Estimates for ideal, clean interfaces

ML-r2SCAN+rVV10 gives P63/mcm Zr5Si3(10-10) on R-3m KPrTe2(10-14) (remark: this method failed a lab check: work of separation) an ideal work of separation (W_sep) of 1.41 J/m^2. ML-r2SCAN+rVV10 predicts that I41md NbAs(101) on R-3m Y2C(0001) has an ideal work of separation (W_sep) of 3.42 J/m^2. ML-r2SCAN+rVV10 gives the hexagonal GaN(10-10)/orthorhombic Al4CO4(110) interface an ideal work of separation (W_sep) of 1.49 J/m^2. ML-r2SCAN+rVV10 gives R-3m NaHF2(11-20) on R-3m Bi2Te3(0001) an ideal work of separation (W_sep) of 0.22 J/m^2. ML-r2SCAN+rVV10 gives the trigonal Ti6O(0001)/CsCl-type TbZn(100) interface an ideal work of separation (W_sep) of 3.41 J/m^2. ML-r2SCAN+rVV10 gives the orthorhombic Cs2P3(111)/tetragonal MgF2(110) interface an ideal work of separation (W_sep) of 0.44 J/m^2. ML-r2SCAN+rVV10 predicts that Im-3m Nb(110) on I41md NbP(001) has an ideal work of separation (W_sep) of 4.64 J/m^2. ML-r2SCAN+rVV10 predicts that the hexagonal Hf(10-11)/hexagonal ZnO(0001)A interface (remark: this method failed a lab check: work of separation) has an ideal work of separation (W_sep) of 3.87 J/m^2. ML-r2SCAN+rVV10 predicts that the bcc Na(100)/monoclinic Nb6C5(021) interface has an ideal work of separation (W_sep) of 1.37 J/m^2. ML-r2SCAN+rVV10 gives R-3c LaCuO3(11-20) on P-43m Cu3TaSe4(110) (remark: this method failed a lab check: work of separation) an ideal work of separation (W_sep) of 0.92 J/m^2. ML-r2SCAN+rVV10 gives the tetragonal CuAl2(110)/hexagonal ScTe(10-10) interface an ideal work of separation (W_sep) of 0.81 J/m^2. ML-r2SCAN+rVV10 predicts that the rhombohedral BiAlO3(11-20)/rhombohedral BiI3(01-12) interface has an ideal work of separation (W_sep) of 0.58 J/m^2.